Surrogate-model predictions

{"formula": "TaTe₄ (100)/Rh (111) stack", "xc": "ML-estimated r²SCAN+rVV10", "W_sep [J/m²]": 1.6}